Estimates for ideal, clean interfaces

Im-3m V(110) on Fm-3m SrCl2(111) was studied in surrogate r²SCAN+rVV10 (remark: this method failed a lab check: work of separation), where its work of separation per unit area equals 0.74 J/m2. a hexagonal Nb2GaC(0001)/γ-Ni(110) stack was studied in surrogate r²SCAN+rVV10, where its work of separation per unit area equals 4.86 J/m2. a cubic SiC2N4(110)/tetragonal MnF2(100) stack was studied in surrogate r²SCAN+rVV10, where its work of separation per unit area equals 0.47 J/m2. Within surrogate r²SCAN+rVV10, Fm-3m ThGe(100) on P42/mnm ZnSb2O6(100) (remark: this method failed a lab check: work of separation) is found to have a work of separation per unit area of 2.86 J/m2. Within surrogate r²SCAN+rVV10, a body-centered cubic Ta(100)/cubic YSb(100) stack is found to have a work of separation per unit area of 2.06 J/m2. Cu3Au(111) deposited on anti-anatase-structured Mo2N(001) was studied in surrogate r²SCAN+rVV10 (remark: this method has passed no lab check, and failed one on pairs that react), where its interface separation energy equals 2.94 J/m2. Ag(111) deposited on niobium monoxide-structured NbO(110) was studied in surrogate r²SCAN+rVV10 (remark: this method has passed no lab check, and failed one on pairs that react), where its interface separation energy equals 2.11 J/m2. Within surrogate r²SCAN+rVV10, a marcasite-type NiSb2(010)/Cu3Au-type VIr3(110) stack is found to have a work of separation per unit area of 3.4 J/m2. a cubic TmAu(111)/trigonal Mg3Sb2(10-11) stack was studied in surrogate r²SCAN+rVV10 (remark: this method failed a lab check: work of separation), where its work of separation per unit area equals 1.54 J/m2. Within surrogate r²SCAN+rVV10, Pmmn TaNi3(010) on Pm-3m TiRe(111) is found to have a work of separation per unit area of 5.81 J/m2. a trigonal SrSb2O6(10-12)/kesterite-type Cu2ZnSnS4(100) stack was studied in surrogate r²SCAN+rVV10, where its work of separation per unit area equals 1.03 J/m2. Within surrogate r²SCAN+rVV10, a tetragonal BaTiO3(110)/tetragonal Si3Ge(110) [diamond structure (100)] stack is found to have a work of separation per unit area of 1.47 J/m2. Within surrogate r²SCAN+rVV10, P-3m1 Zr5Te6(11-20) on P4/mmm K2PdCl4(001) (remark: this method failed a lab check: work of separation) is found to have a work of separation per unit area of 1.13 J/m2. Within surrogate r²SCAN+rVV10, P63/m Ti3Se4(10-10) on Cmc21 Sr2Nb2O7(010) (remark: this method failed a lab check: work of separation) is found to have a work of separation per unit area of 1.25 J/m2. Within surrogate r²SCAN+rVV10, Zn(0001) deposited on C40-structured VSi2(11−21) (remark: this method has passed no lab check, and failed one on pairs that react) is found to have an interface separation energy of 1.78 J/m2. Within surrogate r²SCAN+rVV10, an orthorhombic Te2SO7(010)/β-Li3Sb(100) stack is found to have a work of separation per unit area of 0.99 J/m2. a L12 ThRh3(100)/cubic Rb2Te(110) stack was studied in surrogate r²SCAN+rVV10 (remark: this method failed a lab check: work of separation), where its work of separation per unit area equals 1.16 J/m2. a cubic PbSe(100)/trigonal Mg3Sb2(10-11) stack was studied in surrogate r²SCAN+rVV10, where its work of separation per unit area equals 0.67 J/m2. an orthorhombic LiC(101)/tetragonal SrTiN2(001) stack was studied in surrogate r²SCAN+rVV10, where its work of separation per unit area equals 1.02 J/m2. Pm-3m BaNbO3(110) on Pm-3m NiAl(110) was studied in surrogate r²SCAN+rVV10, where its work of separation per unit area equals 1.47 J/m2. a tetragonal Nb5Si3(101)/orthorhombic CdP2(100) stack was studied in surrogate r²SCAN+rVV10 (remark: this method failed a lab check: work of separation), where its work of separation per unit area equals 2.19 J/m2. P6/mmm HfB2(0001) on R-3c Al2O3(0001) was studied in surrogate r²SCAN+rVV10 (remark: this method failed a lab check: work of separation), where its work of separation per unit area equals 1.84 J/m2. a cubic LaRu2(110)/hexagonal LiO(11-20) stack was studied in surrogate r²SCAN+rVV10 (remark: this method failed a lab check: work of separation), where its work of separation per unit area equals 4.99 J/m2. Within surrogate r²SCAN+rVV10, an orthorhombic K2Se3(010)/B1 CdO(100) stack is found to have a work of separation per unit area of 0.62 J/m2. a CsCl-type TiTc(110)/monoclinic MgGeO3(110) stack was studied in surrogate r²SCAN+rVV10 (remark: this method failed a lab check: work of separation), where its work of separation per unit area equals 1.82 J/m2. a hexagonal Zr5Ge3(0001)/rhombohedral Ge4As2Te7(0001) stack was studied in surrogate r²SCAN+rVV10 (remark: this method failed a lab check: work of separation), where its work of separation per unit area equals 2.53 J/m2. Within surrogate r²SCAN+rVV10, a rhombohedral IrF3(10-11)/cubic YN(100) stack is found to have a work of separation per unit area of 2.39 J/m2. Within surrogate r²SCAN+rVV10, a hexagonal TaSi2(10-10)/monoclinic TiS3(001) stack (remark: this method failed a lab check: work of separation) is found to have a work of separation per unit area of 1.94 J/m2. Within surrogate r²SCAN+rVV10, a monoclinic ZnSiO3(100)/ilmenite-type CaSnO3(0001) stack is found to have a work of separation per unit area of 1.72 J/m2. P-3m1 Zr5Te6(10-11) on I41/amd ThCl4(101) was studied in surrogate r²SCAN+rVV10 (remark: this method failed a lab check: work of separation), where its work of separation per unit area equals 0.35 J/m2. Within surrogate r²SCAN+rVV10, P6/mmm LaCu2(10-11) on P42/nmc ZrO2(100) (remark: this method failed a lab check: work of separation) is found to have a work of separation per unit area of 1.95 J/m2. Within surrogate r²SCAN+rVV10, a hexagonal YSi2(10-10)/cubic Mo3Ga(110) stack is found to have a work of separation per unit area of 4.65 J/m2.